ML estimates for materials that may not exist (not first-principles results)

FeB in Pnma, orthorhombic, (1 0 0)-oriented surface / ML-r2SCAN / surface energy: 2.93 J/m2
Pb3Dy14Se24 in C2 / ML-HSE06 / static dielectric constant: 28.7
single-layer BiOI on a Ta(100) electrode / ML-r2SCAN+rVV10 with HSE06 band edges (remark: this method failed a lab check) / electron barrier: -0.71 eV
BaBiO$_{3}$(010)/NaN$_{3}$(01$\bar{1}$2) interface / ML-r2SCAN+rVV10 with HSE06 band edges / valence offset (film less substrate): 1.26 eV